Please note that all values here are machine-learned estimates of the indicated method's results, not actual calculations or measurements. Some random noise has been added.

As for a single Ni atom replacing Si with Hf on the Si sublattice as its nearest neighbour in Si (Fd-3m), the pairing energy (isolated neutral defects minus neutral pair, positive if bound) with ML-predicted HSE06 comes out at 1.47 eV.
ML-predicted HSE06 puts the trap binding energy (last interstitial only, all species neutral, positive if trapped) for an interstitial Sc atom attached to a single Sb3V defect in silicon at 1.6 eV.
In the ML-predicted HSE06 description of one B atom in place of a host Si atom directly beside substitutional Na on the Si site in Si (Fd-3m), the pair binding strength (energy by which the neutral pair lies below its separate neutral constituents) is 1.37 eV.
For the attachment energy (one extra neutral interstitial joining a neutral cluster, positive if bound) of an extra Ni atom between lattice sites held at a single BiV defect in germanium, ML-predicted HSE06 yields 2.57 eV.
